Estimates for ideal, clean interfaces

cubic TbHg(111)/rhombohedral RbLaO2(10-14) interface / surrogate r2SCAN+rVV10 (remark: this method failed a lab check: work of separation) / work of separation 0.98 J/m²